At the ML-r2SCAN meta-GGA level, Sr₅Si₃Pd₄W₃ in P-1 shows a plasma energy of 1.91 eV.
At the ML-r2SCAN meta-GGA level, Ag₃Sc in Pm-3m shows a plasma energy of 5.09 eV.